Predictions of a model fitted to DFT for possibly hypothetical materials (not simulated directly)

Within ML-DFT (r2SCAN), CoLuTeO₆ in P312, No. 149 is found to have an effective mass of electrons of 2.6 m_0.

Within ML-DFT (r2SCAN), RhKFr₂F₆ in Fm3̄m, No. 225 is found to have an effective mass of electrons of 3 m_0.

Sr₂As₂O₇ in Pnma, No. 62 was studied in ML-HSE06 with spin-orbit coupling where it matters, over all directions, where its effective mass of electrons equals 0.5 m_0.

Within ML-DFT (r2SCAN), Ti3Ge7O20 in Cmmm is found to have an effective mass of electrons of 2.3 m_0.

SrK₆Cl₈ in Pnna, No. 52 was studied in ML-r2SCAN+rVV10, where its effective mass of electrons equals 0.5 m_0.

Y2Mn3Te3O18 in R-3c was studied in ML-r2SCAN+rVV10, where its effective mass of electrons equals 8 m_0.

C₅H₇Cl₂N₅ in P3̄m1, No. 164 was studied in ML-r2SCAN+rVV10, where its effective mass of electrons equals 4 m_0.

Within ML-r2SCAN+rVV10, YLiCs₂H₆ in Fm3̄m, No. 225 is found to have an effective mass of electrons of 0.6 m_0.

Within ML-DFT (r2SCAN), ScGeO4 in P21/c is found to have an effective mass of electrons of 3 m_0.

PtCaO₃ in P6₃mc, No. 186 was studied in ML-DFT (r2SCAN), where its effective mass of electrons equals 2.4 m_0.

Within ML-HSE06 with spin-orbit coupling where it matters, over all directions, Sr₂HgSe₂ in R3̄m, No. 166 is found to have an effective mass of electrons of 0.5 m_0.

Within ML-DFT (r2SCAN), ZrRb₂H₆ in Ama2, No. 40 is found to have an effective mass of electrons of 1.5 m_0.

C₁₆H₁₀O₆ in P2₁/c, No. 14 was studied in ML-r2SCAN+rVV10, where its effective mass of electrons equals 4 m_0.

Within ML-DFT (r2SCAN), SrV₂O₁₁P₂ in P4bm, No. 100 is found to have an effective mass of electrons of 8 m_0.

Within ML-r2SCAN+rVV10, NpZrO4 in C2/m is found to have an effective mass of electrons of 6 m_0.

Ba(BrO₃)₂·H₂O in C2/c, No. 15 was studied in ML-DFT (r2SCAN), where its effective mass of electrons equals 1.8 m_0.

Within ML-r2SCAN+rVV10, C₇H₇NO₄ in Pm, No. 6 is found to have an effective mass of electrons of 5 m_0.

Within ML-r2SCAN+rVV10, Ga₂Ba₅Se₈ in Cmce, No. 64 is found to have an effective mass of electrons of 0.6 m_0.

Rb2LiScF6 in Fm-3m was studied in ML-DFT (r2SCAN), where its effective mass of electrons equals 19 m_0.

SnBaF₄ in I4₁/a, No. 88 was studied in ML-DFT (r2SCAN), where its effective mass of electrons equals 0.9 m_0.

ZnAg₂P₂O₇ in P4₂/mnm, No. 136 was studied in ML-HSE06 with spin-orbit coupling where it matters, over all directions, where its effective mass of electrons equals 0.5 m_0.

CrMnBaF₇ in P1̄, No. 2 was studied in ML-r2SCAN+U, where its effective mass of electrons equals 9 m_0.

ZrAg₃Br₇ in Cm, No. 8 was studied in ML-r2SCAN+rVV10, where its effective mass of electrons equals 2.1 m_0.

Within ML-DFT (r2SCAN), TiCaBaO₄ in P6₃, No. 173 is found to have an effective mass of electrons of 1.2 m_0.

Within ML-DFT (r2SCAN), Pt₂Os₃Be₁₀O₂₀ in Fdd2, No. 43 is found to have an effective mass of electrons of 7 m_0.

CsAgNiBr4 in P21/m was studied in ML-r2SCAN+U+rVV10, where its effective mass of electrons equals 9 m_0.

CaTeO₄ in Pbcn, No. 60 was studied in ML-DFT (r2SCAN), where its effective mass of electrons equals 0.6 m_0.

K2Sr(SeO4)2·6H2O in P21/c was studied in ML-DFT (r2SCAN), where its effective mass of electrons equals 0.6 m_0.

SrCrO4 in I41/amd was studied in ML-DFT (r2SCAN), where its effective mass of electrons equals 1.7 m_0.

Within ML-r2SCAN+rVV10, TcK₂OCl₅ in Pnma, No. 62 is found to have an effective mass of electrons of 10 m_0.

Ag₁₄BeSr₇Ge₇S₂₉ in I222, No. 23 was studied in ML-DFT (r2SCAN), where its effective mass of electrons equals 0.3 m_0.

Within ML-r2SCAN+U, Zn₃Nd₂O₆ in Pnnm, No. 58 is found to have an effective mass of electrons of 0.4 m_0.